Q: What does ML-r2SCAN with HSE06 band edges give for the S_{P} defect in YCuZnP2 in P3m1, No. 156 (remark: further charges may be stable)?
A: The (+1/0) level relative to the valence band maximum is 0.53 eV.

Q: What does ML-HSE06 hybrid DFT give for the Vac_{S} defect in YBi3S6 in P21/m, No. 11 (remark: further charges may be stable)?
A: The (+1/0) level relative to the valence band maximum is 1.30 eV.